Compound & Symmetry & Theory & Electron effective mass [m_0] \\
\hline
NpClBr3 & Pmma & ML-r2SCAN+rVV10 & 12.0 \\
BaHfSiO₅ & C2/c & ML-DFT (r2SCAN) & 0.92 \\
ScF$_3$ & R$\bar{3}$ & ML-r2SCAN+rVV10 & 6.9 \\
KBePO$_4$·H$_2$O & Pmn2$_1$ & ML-DFT (r2SCAN) & 0.52 \\
Rb$_2$RaCd$_2$O$_4$ & C2/m & ML-DFT (r2SCAN) & 0.41 \\
VNIBr$_3$ & P$\bar{1}$ & ML-r2SCAN+U+rVV10 & 7.5 \\
S$_2$H$_7$AgP$_6$O & P2$_1$/c & ML-r2SCAN+rVV10 & 2.01 \\
Pb$_3$Se$_2$S & Cmcm & ML-r2SCAN+rVV10 & 0.194 \\
BaMo(VO4)2 & Pm & ML-r2SCAN+U & 6.0 \\
C$_6$H$_{14}$ClNO$_6$ & P2$_1$ & ML-r2SCAN+rVV10 & 7.3 \\
K$_4$BaC$_3$O$_9$ & Ama2 & ML-DFT (r2SCAN) & 0.69 \\
CeMnV$_2$SiO$_{10}$ & C2/m & ML-DFT (r2SCAN) & 26.6 \\
Na$_2$Cd$_2$Ge$_2$O$_7$ & Ama2 & ML-DFT (r2SCAN) & 0.35 \\
Fr$_2$NaAcCl$_6$ & Fm$\bar{3}$m & ML-r2SCAN+rVV10 & 0.38 \\
CaK(SO$_4$)$_2$ & P$\bar{1}$ & ML-DFT (r2SCAN) & 16.7 \\
Ra$_2$NbCrSe$_3$O$_3$ & C2/m & ML-r2SCAN+U & 1.67 \\